Machine-learning estimates, not calculations

formula & functional & remark & ideal work of separation [J/m^2] \\
\hline
LaInO$_{3}$ (110) (Pnma)/MgNb$_{2}$O$_{6}$ (100) (Pbcn) interface & ML-estimated r2SCAN+rVV10 & - & 1.8 \\
Fd-3m ZrW2(110) on Pna21 CdP2(100) & ML-estimated r2SCAN+rVV10 & this method failed a lab check: work of separation & 2.6 \\
Pt (100) (Fm$\bar{3}$m)/CuInS$_{2}$ (103) (I$\bar{4}$2d) interface & ML-estimated r2SCAN+rVV10 & this method failed a lab check: work of separation & 2.5 \\
PdCu$_{3}$ (110) (Pm$\bar{3}$m)/BaZrO$_{3}$ (110) (Pm$\bar{3}$m) interface & ML-estimated r2SCAN+rVV10 & this method failed a lab check: work of separation & 1.3 \\
Ti-terminated Ti$_{2}$SnC (0001)–Rh (001) interface & ML-estimated r2SCAN+rVV10 & this method has passed no lab check, and failed one on pairs that react & 6.3 \\
ZrPtGe (001) (Pnma)/Y$_{2}$Si$_{2}$O$_{7}$ (110) (C2/m) interface & ML-estimated r2SCAN+rVV10 & this method failed a lab check: work of separation & 1.2 \\
NbIr (110) (P4/mmm)/BaBr$_{2}$ (001) (Pnma) interface & ML-estimated r2SCAN+rVV10 & this method failed a lab check: work of separation & 0.8 \\
AlTi$_{4}$N$_{3}$ (0001) (P6$_{3}$/mmc)/YbIn (110) (Pm$\bar{3}$m) interface & ML-estimated r2SCAN+rVV10 & - & 3.1 \\
Ta (110) (Im$\bar{3}$m)/BaNbO$_{3}$ (100) (Pm$\bar{3}$m) interface & ML-estimated r2SCAN+rVV10 & - & 2.9 \\
NbTe$_{4}$ (110) (P4/mcc)/NbIr (101) (P4/mmm) interface & ML-estimated r2SCAN+rVV10 & - & 2.2 \\
ZrO$_{2}$ (001) (P4$_{2}$/nmc)/LaCuOSe (101) (P4/nmm) interface & ML-estimated r2SCAN+rVV10 & - & 0.7 \\
Ni$_{2}$Ge (001) (Pnma)/SiO$_{2}$ (100) (I$\bar{4}$2d) interface & ML-estimated r2SCAN+rVV10 & this method failed a lab check: work of separation & 2.2 \\
As$_{2}$Se$_{3}$ (010) (P2$_{1}$/c)/LiAlGe (110) (F$\bar{4}$3m) interface & ML-estimated r2SCAN+rVV10 & - & 0.7 \\
P63/m Nb3Se4(10-10) on P213 RuGe(110) & ML-estimated r2SCAN+rVV10 & this method failed a lab check: work of separation & 1.6 \\
I-4m2 KGa3(112) on P4/nmm BaZrN2(001) & ML-estimated r2SCAN+rVV10 & - & 0.9 \\
Fd-3m HfMo2(110) on P63/mmc Os(10-10) & ML-estimated r2SCAN+rVV10 & - & 5.7 \\
CuScO$_{2}$ (10$\bar{1}$0) (P6$_{3}$/mmc)/InGaO$_{3}$ (0001) (P6$_{3}$/mmc) interface & ML-estimated r2SCAN+rVV10 & - & 1.8 \\
Sb (0001) (R$\bar{3}$m)/ZrO$_{2}$ (100) (P4$_{2}$/nmc) interface & ML-estimated r2SCAN+rVV10 & this method failed a lab check: work of separation & 0.5 \\
TiSi$_{2}$ (001) (Fddd)/Pt$_{2}$Te$_{3}$ (0001) (R$\bar{3}$m) interface & ML-estimated r2SCAN+rVV10 & - & 1 \\
Mo$_{2}$B (101) (I4/mcm)/SiC (110) (F$\bar{4}$3m) interface & ML-estimated r2SCAN+rVV10 & this method failed a lab check: work of separation & 4.3 \\
ScRh$_{3}$ (110) (Pm$\bar{3}$m)/Ca$_{3}$GeO (121) (Imma) interface & ML-estimated r2SCAN+rVV10 & this method failed a lab check: work of separation & 2.3 \\
Pm-3m LiTl(110) on R-3c TeO3(01-12) & ML-estimated r2SCAN+rVV10 & this method failed a lab check: work of separation & 3.6 \\
Mo$_{3}$B$_{2}$ (100) (P4/mbm)/Nb$_{6}$C$_{5}$ (021) (C2/m) interface & ML-estimated r2SCAN+rVV10 & - & 4.4 \\
SrAg$_{5}$ (10$\bar{1}$0) (P6/mmm)/PbTe (100) (Fm$\bar{3}$m) interface & ML-estimated r2SCAN+rVV10 & this method failed a lab check: work of separation & 1.1 \\